1. B4O7 (P-1, no. 2), neutral vacancy on the boron sublattice (V_B), B-rich limit: ML-r2SCAN+U change in net magnetic moment 1.0 μ_B
2. C6H8GdO4 (C2/c, no. 15), neutral vacancy on the gadolinium sublattice (V_Gd), Gd-rich limit: ML-r2SCAN+rVV10 change in net magnetic moment 3.6 μ_B
3. Ac3VWO6S3 (P63/m), neutral W vacancy, W-rich: ML-r2SCAN change in net magnetic moment 0.0 μ_B
4. GaScN2 (P-4m2), neutral N vacancy, N-rich: ML-r2SCAN change in net magnetic moment 1.1 μ_B
5. LuAM (LuAM), neutral vacancy on the aluminum sublattice (V_Al), Al-rich limit: ML-r2SCAN change in net magnetic moment 1.0 μ_B
6. Hf2C2SeSO14 (P21, no. 4), neutral vacancy on the carbon sublattice (V_C), C-rich limit: ML-r2SCAN change in net magnetic moment 0.0 μ_B
7. LaCuO3 (Pnma, no. 62), neutral vacancy on the lanthanum sublattice (V_La), La-rich limit: ML-r2SCAN change in net magnetic moment 1.0 μ_B
8. BeCdZn2P4 (Pc, no. 7), neutral vacancy on the phosphorus sublattice (V_P), P-rich limit: ML-r2SCAN change in net magnetic moment 1.0 μ_B
9. Sr2GaPO6 (C2/m, no. 12), neutral vacancy on the phosphorus sublattice (V_P), P-rich limit: ML-r2SCAN change in net magnetic moment 1.1 μ_B
10. Pd2Al3 (P-3m1, no. 164), neutral vacancy on the aluminum sublattice (V_Al), Al-rich limit: ML-r2SCAN change in net magnetic moment 0.0 μ_B
11. Y2AlNi4Ge3 (P-4m2, no. 115), neutral vacancy on the yttrium sublattice (V_Y), Y-rich limit: ML-r2SCAN change in net magnetic moment 0.0 μ_B
12. BaNi2As2 (I4/mmm, no. 139), neutral vacancy on the nickel sublattice (V_Ni), Ni-rich limit: ML-r2SCAN change in net magnetic moment 0.0 μ_B
13. NaTaO2 (P-6m2, no. 187), neutral vacancy on the sodium sublattice (V_Na), Na-rich limit: ML-r2SCAN+U change in net magnetic moment 0.6 μ_B
14. Sc2Ga2In (P4/mbm, no. 127), neutral vacancy on the gallium sublattice (V_Ga), Ga-rich limit: ML-r2SCAN change in net magnetic moment 0.0 μ_B
15. MgB4O7 (magnesium tetraborate) (Pmn21, no. 31), neutral vacancy on the oxygen sublattice (V_O), O-rich limit: ML-r2SCAN change in net magnetic moment 0.0 μ_B
16. BaNb2O6 (barium metaniobate) (P4/mmm, no. 123), neutral vacancy on the oxygen sublattice (V_O), O-rich limit: ML-r2SCAN change in net magnetic moment 0.0 μ_B